Machine-learning estimates, not calculations

Compound & Theory & Remark & Work of separation [J/m²] \\
\hline
Fm-3m Co2FeAl(111) on I4/m Ga2Te5(100) & ML-estimated r²SCAN+rVV10 & this method failed a lab check: work of separation & 2.3 \\
Pm-3m ScPt3(110) on P63mc MoN(10-10) & ML-estimated r²SCAN+rVV10 & - & 3.6 \\
P42/mnm RuO2(110) on P6422 TaSi2(0001) & ML-estimated r²SCAN+rVV10 & - & 3.1 \\
YZn(100) (Pm$\bar{3}$m)/RbLuS$_{2}$(10$\bar{1}$4) (R$\bar{3}$m) interface & ML-estimated r²SCAN+rVV10 & this method failed a lab check: work of separation & 0.9 \\